Rough figures, taken from calculations and perturbed at random

approximate HSE06 gives Ta on Hf's site next to interstitial H in HfZrO4 (space group Pc) (an ordered alloy) (remark: some electrons of Ta_Hf–H_i(-5) may be the host's own; Ta_Hf–H_i(-5) may not be converged; some electrons of Ta_Hf–H_i(-6) may be the host's own; Ta_Hf–H_i(-6) may not be converged; the host may rearrange around Ta_Hf–H_i(-6)) a -5/-6 level relative to the VBM of 5.15 eV.

approximate r2SCAN predicts that Pt(Ir) diffusing via V(Ir) in Ir (space group Fm-3m) (fcc) has a migration energy (in all three dimensions) of 2.83 eV.

approximate HSE06 predicts that sulfur in place of one nitrogen atom next to a vacant nitrogen site in wurtzite AlN (space group P63mc) (remark: S_N–v_N(+4) may not be converged) has a +4/+3 charge-state transition energy above the VBM of 0.05 eV.

approximate HSE06 gives a Mg_Hf substitution next to a F interstitial in monoclinic HfO2 (remark: Mg_Hf–F_i(-1) can rearrange into a lower defect; Mg_Hf–F_i can rearrange into a lower defect) a ε(-1/-3) above the valence band maximum of 1.96 eV.

approximate r2SCAN gives the Ta interstitial carrying total charge +1 in 3C-SiC (remark: r2SCAN's barrier changed by -0.30 eV from the smaller supercell to the larger, so it may not be converged in the cell's size; In r2SCAN, at the lowest form, the triplet lies only +0.33 eV from the closed shell before it relaxes, and it has a path only in the smaller cell) a migration barrier (in all three dimensions) of 1.86 eV.

approximate r2SCAN gives Au_i in charge state +3 in anatase TiO2 a migration barrier (in all three dimensions) of 1.36 eV.

approximate HSE06 gives Ga_B–V_B pair with charge -3 in BAs (zinc-blende) (remark: The r2SCAN search in 216 sites also met a path whose top is at only about 3.4 eV) an activation energy for migration (in all three dimensions) of 4.34 eV.

approximate HSE06 predicts that W interstitial in the +6 charge state in bixbyite Sc2O3 (remark: r2SCAN's barrier changed by -1.05 eV from the smaller supercell to the larger, so it may not be converged in the cell's size; In r2SCAN a form with the displaced host atom further from the guest, or the host further rearranged, lies up to 1.3 eV below the lowest compact form) has an activation energy for migration (in all three dimensions) of 2.6 eV.

approximate r2SCAN predicts that In migration by the interstitial mechanism in YOF (space group R-3m) (rhombohedral, charge +1) has a migration energy (within the (0 0 1) plane) of 1.88 eV.

approximate r2SCAN gives interstitial Cl in charge state -1 in LiTaO3 (rhombohedral) (remark: In r2SCAN another form that isn't compact lies up to 0.3 eV below the one that the barrier counts from) a diffusion barrier (in all three dimensions) of 1.35 eV.

approximate HSE06 gives substitutional hafnium on the indium sublattice next to a vacant indium site in InGaZnO4 (space group P2/m) (an ordered alloy) (remark: Hf_In–v_In can rearrange into a lower defect; the host may rearrange around v_In(0)) a binding energy, neutral complex from neutral partners of 1.87 eV.

approximate HSE06 predicts that the P_Si-H_i complex in Si-I has a complex binding energy for total charge 0 of 1.04 eV.